According to ML-r2SCAN+rVV10, cubic NaF(100)/Rb3P(100) [Fm-3m] (remark: this method failed a lab check) has a work of separation of 0.19 J/m².
According to ML-r2SCAN+rVV10, Fd-3m NdPt2(111) on P-1 HfZrO4(001) [baddeleyite (001)] (remark: this method failed a lab check) has a work of separation of 2.22 J/m².